# Predictions of a model fitted to DFT for real and hypothetical materials (not first-principles results)

With ML-r²SCAN, we obtain for Ba3Pd8Au (#160) a free-carrier plasma frequency of 2.5 eV.
Calculations on SrIn6Bi3AsAu3 (#194) with ML-r²SCAN+rVV10 yield a free-carrier plasma frequency of 3.3 eV.
Calculations on FeGe4 (#68) with ML-r²SCAN yield a free-carrier plasma frequency of 2.8 eV.
Calculations on Zr6Ni10P7H2 (#46) with ML-r²SCAN yield a free-carrier plasma frequency of 2.0 eV.
Calculations on Zr3WAl8 (#1) with ML-r²SCAN yield a free-carrier plasma frequency of 2.5 eV.
Calculations on TiAlB4 (#191) with ML-r²SCAN yield a free-carrier plasma frequency of 5.2 eV.
With ML-r²SCAN, we obtain for Ge5Sb4S (I4/m) a free-carrier plasma frequency of 6.5 eV.
With ML-r²SCAN, we obtain for Ba2MgIn2 (#127) a free-carrier plasma frequency of 2.8 eV.
Calculations on Y6Mg23Sb (#31) with ML-r²SCAN yield a free-carrier plasma frequency of 2.4 eV.
Calculations on K2Fe3Sb3 (#1) with ML-r²SCAN yield a free-carrier plasma frequency of 0.8 eV.
Calculations on La3Mg2Zn7 (#166) with ML-r²SCAN yield a free-carrier plasma frequency of 3.6 eV.
With ML-r²SCAN, we obtain for Ti2MnCoRh2Ga2 (P-4m2) a free-carrier plasma frequency of 2.4 eV.
Calculations on CaZn3H2 (R-3m) with ML-r²SCAN yield a free-carrier plasma frequency of 5.0 eV.
With ML-r²SCAN, we obtain for SrPt2Sn2 (#139) a free-carrier plasma frequency of 5.3 eV.
Calculations on Ca2CrAl3 (#166) with ML-r²SCAN yield a free-carrier plasma frequency of 3.8 eV.
Calculations on Bi4GeS4 (#164) with ML-r²SCAN yield a free-carrier plasma frequency of 0.8 eV.
Calculations on YMg6Si2 (#123) with ML-r²SCAN yield a free-carrier plasma frequency of 4.6 eV.
With ML-r²SCAN, we obtain for Ba3GaAg9B2Pd3 (#119) a free-carrier plasma frequency of 3.2 eV.
With ML-r²SCAN, we obtain for Pd8Bi2As (C2/m) a free-carrier plasma frequency of 4.0 eV.
With ML-r²SCAN+rVV10, we obtain for Ca3La3YS8 (#166) a free-carrier plasma frequency of 3.0 eV.
With ML-r²SCAN, we obtain for GeSe3 (#11) a free-carrier plasma frequency of 1.5 eV.
Calculations on SrNb6Si2Ni3 (#9) with ML-r²SCAN yield a free-carrier plasma frequency of 1.7 eV.
With ML-r²SCAN, we obtain for Sc2ZrMn (Imm2) a free-carrier plasma frequency of 2.6 eV.
With ML-r²SCAN, we obtain for Sr6Y5Sn (#65) a free-carrier plasma frequency of 1.5 eV.
With ML-r²SCAN, we obtain for Ba2Sn4AuGe3 (P-4m2) a free-carrier plasma frequency of 4.4 eV.
Calculations on Ca5Zn4Ga4Ru2 (#123) with ML-r²SCAN yield a free-carrier plasma frequency of 3.1 eV.
With ML-r²SCAN, we obtain for Sr2Pb2Ge (C2/m) a free-carrier plasma frequency of 2.2 eV.
Calculations on Ca8PtPb2 (#12) with ML-r²SCAN yield a free-carrier plasma frequency of 1.7 eV.
Calculations on La8CuBi2 (#12) with ML-r²SCAN yield a free-carrier plasma frequency of 2.1 eV.
Calculations on ErZrAg6 (#25) with ML-r²SCAN yield a free-carrier plasma frequency of 3.8 eV.
Calculations on SmHf2In8Pd2Rh7 (P4/mmm) with ML-r²SCAN yield a free-carrier plasma frequency of 3.6 eV.
Calculations on Sr2AlBi2 (P63/mmc) with ML-r²SCAN+rVV10 yield a free-carrier plasma frequency of 2.6 eV.